Values estimated by a neural network for known or invented materials

tetragonal C₈Cu₄GeMn₃S₄ (#129) by ML-DFT (r2SCAN) → average sound velocity 3.74 km/s